Values estimated by a neural network (not first-principles results):

According to ML-DFT-r2SCAN, Y5Ta4RuSe11 (yttrium tantalum ruthenium selenide) [I222] has an absorption cross section per unit volume of a small sphere in water from 400 to 700 nm of 11 μm²/μm³. At the ML-DFT-r2SCAN level, MnPd3 intermetallic [Pmmn] shows an absorption cross section per unit volume of a small sphere in water from 400 to 700 nm of 15 μm²/μm³.